formula  space group  functional  product of resistivity and electron mean free path along the least favourable axis [×10⁻¹⁶ Ω m²]
CoGa2Ni2  P2_1/m  ML-r2SCAN meta-GGA  17.8
PrMg2Ca  Cmcm  ML-r2SCAN meta-GGA  35.4
V3Mo2Rh  P4/mmm  ML-r2SCAN meta-GGA  17.7
CuGa2MnPd4  P4/mmm  ML-r2SCAN meta-GGA  15.1